formula, symmetry, method, CBM effective mass [m₀]
CuFeLi₂O₉Rh₄, P-6m2, ML-r2SCAN+U, 9.4
BiO₉SbSe₃, P2₁/c, ML-r2SCAN meta-GGA, 1.59